Values estimated by a neural network for known or invented materials (not calculations):

compound  symmetry  method  plasma frequency [eV]
PIn2  Fm-3m, no. 225  ML-DFT (r2SCAN)  6.19